Estimates for ideal, clean interfaces

ML-r2SCAN+rVV10 run on Bi2Te3(0001) (R-3m)/InGaZnO4(11-20) (R3m) stack finished: work of separation = 0.4 J/m²
ML-r2SCAN+rVV10 run on Ce(001) on AlN(11−20) (remark: this method failed its lab check) finished: work of separation = 2.2 J/m²
ML-r2SCAN+rVV10 run on TaB(010) (Cmcm)/CrO2(110) (P4_2/mnm) stack finished: work of separation = 3.8 J/m²
ML-r2SCAN+rVV10 run on P6/mmm MgB2(10-11) on Fm-3m ZrB12(111) finished: work of separation = 3.5 J/m²
ML-r2SCAN+rVV10 run on TaNi3(010) (Pmmn)/ZnTe(110) (F-43m) stack (remark: this method failed a lab check: work of separation) finished: work of separation = 2.2 J/m²
ML-r2SCAN+rVV10 run on Be(0001) on Hf-terminated SrHfO3(101) (remark: this method failed a lab check: a work of adhesion's change between two substrates) finished: work of separation = 1.3 J/m²
ML-r2SCAN+rVV10 run on Gd2BiO2(101) (I4/mmm)/FeCo(110) (Pm-3m) stack finished: work of separation = 1.9 J/m²
ML-r2SCAN+rVV10 run on Ca(001) on MoC(10−10) (remark: this method has passed no lab check, and failed one on pairs that react) finished: work of separation = 2.8 J/m²
ML-r2SCAN+rVV10 run on Im-3m Ir3Ge7(110) on I4/m Nb5Te4(110) finished: work of separation = 1.4 J/m²
ML-r2SCAN+rVV10 run on I4/mcm CuAl2(101) on C2/m Sc2Si2O7(010) (remark: this method failed a lab check: work of separation) finished: work of separation = 1.3 J/m²
ML-r2SCAN+rVV10 run on MgNb2O6(100) (Pbcn)/AgCoO2(0001) (P6_3/mmc) stack finished: work of separation = 1.6 J/m²
ML-r2SCAN+rVV10 run on Ir2P(110) (Fm-3m)/MnSe(100) (Fm-3m) stack (remark: this method failed a lab check: work of separation) finished: work of separation = 1.6 J/m²
ML-r2SCAN+rVV10 run on TaB2(10-12) (P6/mmm)/Rh(110) (Fm-3m) stack finished: work of separation = 5 J/m²
ML-r2SCAN+rVV10 run on Pt2Si(112) (I4/mmm)/Co2AlSi2(0001) (P-3m1) stack finished: work of separation = 2.8 J/m²
ML-r2SCAN+rVV10 run on CuS(0001) (P6_3/mmc)/SnO2(100) (P4_2/mnm) stack (remark: this method failed a lab check: work of separation) finished: work of separation = 0.9 J/m²
ML-r2SCAN+rVV10 run on TiTc(110) (Pm-3m)/BeAl2O4(010) (Pnma) stack (remark: this method failed a lab check: work of separation) finished: work of separation = 1.9 J/m²
ML-r2SCAN+rVV10 run on NiS(02-21) (R3m)/PtAs2(110) (Pa-3) stack (remark: this method failed a lab check: work of separation) finished: work of separation = 1.5 J/m²
ML-r2SCAN+rVV10 run on InTe(111) (Fm-3m)/NbPd3(112) (I4/mmm) stack finished: work of separation = 2.1 J/m²
ML-r2SCAN+rVV10 run on RuAl(110) on MgO(110) (remark: this method failed a lab check: a work of adhesion's change between two substrates) finished: work of separation = 2.2 J/m²
ML-r2SCAN+rVV10 run on P4/mbm Mo3B2(201) on Fdd2 Y3Ge5(001) finished: work of separation = 2.8 J/m²
ML-r2SCAN+rVV10 run on P42/mnm MoO2(101) on Fd-3m MgCu2(111) finished: work of separation = 2.3 J/m²
ML-r2SCAN+rVV10 run on K2O(111) (Fm-3m)/MnTiO3(0001) (R-3) stack finished: work of separation = 0.9 J/m²
ML-r2SCAN+rVV10 run on ZrB2(10-11) (P6/mmm)/Ag(110) (Fm-3m) stack finished: work of separation = 2.2 J/m²
ML-r2SCAN+rVV10 run on P63/mmc Mg(10-10) on P63/mmc Pt2Si3(0001) finished: work of separation = 2.3 J/m²
ML-r2SCAN+rVV10 run on PdSb2(100) (Pa-3)/Sc2Si2O7(010) (C2/m) stack (remark: this method failed a lab check: work of separation) finished: work of separation = 0.5 J/m²
ML-r2SCAN+rVV10 run on TlInSe2(110) (I4/mcm)/SnO2(110) (P4_2/mnm) stack finished: work of separation = 0.7 J/m²
ML-r2SCAN+rVV10 run on MoN(10-10) (P6_3mc)/CrB(010) (Cmcm) stack finished: work of separation = 5.2 J/m²
ML-r2SCAN+rVV10 run on LaCuO3(11-20) (R-3c)/InGaSb2(100) (P-4m2) [zincblende (110)] stack (remark: this method failed a lab check: work of separation) finished: work of separation = 1.6 J/m²
ML-r2SCAN+rVV10 run on KLaO2(10-14) (R-3m)/InP(100) (F-43m) stack finished: work of separation = 0.8 J/m²
ML-r2SCAN+rVV10 run on MgSiAs2(001) (I-42d)/CuAlO2(01-12) (R-3m) stack finished: work of separation = 1 J/m²
ML-r2SCAN+rVV10 run on Sn(101) (I4_1/amd)/YCu5(0001) (P6/mmm) stack finished: work of separation = 2.3 J/m²
ML-r2SCAN+rVV10 run on Ga2O3(10-11) (R-3c)/RbYS2(0001) (R-3m) stack finished: work of separation = 0.5 J/m²